- ZnGeSb2 in I-42d, #122, zinc-site lithium (Li_Zn): ML-r2SCAN+rVV10 with HSE06 band edges (remark: further charges may be stable) charge-state transition level (0/−) referenced to the VBM 0.0 eV
- RbAgSe4 in P212121, N on Se's site: ML-r2SCAN+rVV10 with HSE06 band edges (remark: further charges may be stable) charge-state transition level (0/−) referenced to the VBM 1.1 eV
- CuZn2InSe4 in I-42m, Cu vacancy: ML-r2SCAN with HSE06 band edges (remark: further charges may be stable) charge-state transition level (0/−) referenced to the VBM 0.0 eV
- Al2GeSe in I-42d, #122, aluminum-site magnesium (Mg_Al): ML-r2SCAN with HSE06 band edges (remark: further charges may be stable) charge-state transition level (0/−) referenced to the VBM 0.7 eV